## Li<sub>2</sub>SnGeP<sub>2</sub> in Pm, No. 6
ML-r2SCAN+rVV10 results
net magnetic moment μ: 0.00 μ_B/atom